Estimated by a model fitted to DFT

Formula; Space group; Case; Theory; Remark; Transition level ε(2-/3-) measured from the VBM [eV]
HfO2; Pca21; Sr on Hf's site next to interstitial Cr; ML-estimated HSE06; shallow levels aren't counted; 5.29